Lu₂CrO₆ (#121); ML-DFT (r2SCAN) (remark: without LO-TO splitting); top optical phonon 943 cm-1
Nb₂Co₂GaSb (#122); ML-DFT (r2SCAN) (remark: without LO-TO splitting); top optical phonon 292 cm-1
Mg9Mn3Se8S4 (I-42m); ML-DFT (r2SCAN) (remark: without LO-TO splitting); top optical phonon 348 cm-1
Na3Sn2ClF6 (R-3c); ML-DFT (r2SCAN) (remark: without LO-TO splitting); top optical phonon 488 cm-1